Approximate values from a learned model for materials that may not exist:

Within ML-HSE06 with spin–orbit coupling, the Al0.9375In0.0625As/In0.875Ga0.125As0.375P0.625 heterojunction, (001) orientation, at the in-plane lattice constant of InP (remark: this method failed a lab check) is found to have an electron barrier from the first layer into the second of -0.54 eV. Within ML-HSE06 with spin–orbit coupling, the Ge0.96875Si0.03125/Ge0.875Si0.125 heterojunction, (001) orientation, at the in-plane lattice constant of In0.25Al0.75P (remark: this method failed a lab check) is found to have an electron barrier from the first layer into the second of -0.03 eV. the GaSb0.8125As0.1875/Ga0.5Al0.5Sb heterojunction, (001) orientation, at the in-plane lattice constant of GaSb was studied in ML-HSE06 with spin–orbit coupling (remark: this method failed a lab check), where its electron barrier from the first layer into the second equals 0.62 eV. Within ML-HSE06 with spin–orbit coupling, Al0.5625Ga0.4375As/ZnS0.125Se0.875 on GaAs(110) (remark: this method failed a lab check) is found to have an electron barrier from the first layer into the second of -0.38 eV. the Mg0.0625Zn0.9375S/Ge0.9375Si0.0625 heterojunction, (110) orientation, at the in-plane lattice constant of Ge was studied in ML-HSE06 with spin–orbit coupling (remark: this method failed a lab check), where its electron barrier from the first layer into the second equals -0.02 eV. the AlP0.375As0.625/Ga0.6875Al0.3125Sb heterojunction, (001) orientation, at the in-plane lattice constant of AlAs0.25Sb0.75 was studied in ML-HSE06 with spin–orbit coupling (remark: this method failed a lab check), where its electron barrier from the first layer into the second equals 0.68 eV. the Al0.5In0.5As/In0.125Al0.3125Ga0.5625As heterojunction, (001) orientation, at the in-plane lattice constant of InAs was studied in ML-HSE06 with spin–orbit coupling (remark: this method failed a lab check), where its electron barrier from the first layer into the second equals -0.13 eV. the Ga0.875Al0.125Sb/MgS heterojunction, (001) orientation, at the in-plane lattice constant of ZnTe was studied in ML-HSE06 with spin–orbit coupling (remark: this method failed a lab check), where its electron barrier from the first layer into the second equals 0.28 eV.